Estimates, from a fitted model

# ML-estimated highest phonon frequency [cm⁻¹]
Mn2Lu6GeO13, 749
LiAg3(PtO3)2, 633
InDy3Sb4, 161
KDyP2H2CuO7, 1980